cubic Al(100) contact on tetragonal CaWO<sub>4</sub>(001) by ML-r2SCAN+rVV10 with HSE06 band edges (remark: this method failed a lab check) → Schottky barrier height for electrons 0.53 eV
In0.25Ga0.75As0.0625P0.9375/GaAs0.5625Sb0.4375 on GaAs0.75P0.25(110) by ML-HSE06 with spin–orbit coupling (remark: this method failed a lab check) → valence band lineup (In<sub>0.25</sub>Ga<sub>0.75</sub>As<sub>0.0625</sub>P<sub>0.9375</sub> measured from GaAs<sub>0.5625</sub>Sb<sub>0.4375</sub>) -1.11 eV